| Crystal | Symmetry | Functional | Remark | Result |
|---|---|---|---|---|
| Cd₀.₁₈₇₅Mg₀.₈₁₂₅S₀.₆₈₇₅Se₀.₃₁₂₅/Zn₀.₃₁₂₅Cd₀.₂₅Mg₀.₄₃₇₅S on AlP(110) | - | ML-HSE06 + SOC | this method failed a lab check | valence band step from Zn₀.₃₁₂₅Cd₀.₂₅Mg₀.₄₃₇₅S to Cd₀.₁₈₇₅Mg₀.₈₁₂₅S₀.₆₈₇₅Se₀.₃₁₂₅ 0.11 eV |
| P₆Pt₄Sr | No. 148 | ML-r²SCAN | - | modulus of elasticity in shear 85 GPa |
| Ni₆PtSi | No. 123 | ML-r²SCAN | - | E_f -0.20 eV/atom |
| amorphous Ti38Zr35Hf27 oxide | - | ML-r2SCAN+rVV10 | a learned potential made the glass | formation energy -3.55 eV/atom |